- Ba₂GeP₄Se₁₆Si (space group P2₁/m, #11), T = 300 K: ML-r2SCAN+rVV10 heat-capacity-weighted anharmonic phonon linewidth as a percentage of frequency 3.85